Estimates, from a fitted model

ML-estimated band gap [electron volts]:
Cs3Ta2AsSe11, 1.48
Eu2InSbSe5 (Cmc2_1, No. 36), 1.50
Fe2Si3, 0.57
Sr3P6V0.24N7.76O6, 3.24
SrHf(PSe4)2, 1.71
Zr3Sb2S9, 1.54
InAgGeS4, 2.58
SrAg2SnS4, 1.59
TaSiHO5, 4.90
CaZrO0.7S2.3, 2.49
Cs4MgAs14, 1.19
La2BaNiO5, 2.33
Ca3Sn2(BrO2)2, 3.08
BaCd0.04Zn0.96SO (P63mc), 3.70
CuGa0.1In0.9Te2, 1.02
Sr2ZnSe3, 2.80
GaPbBrO2, 3.41
In0.25Ga0.75As, 1.09
Cd0.99In0.01S (P6_3mc, No. 186), 2.46
CuGa0.85Cr0.15O2, 2.76
P0.03Cr1.97O3, 3.22
Cu0.75Ag0.2InTe1.8S0.2, 0.90
Tb5AgO8, 3.76
KCeTe3O8, 2.89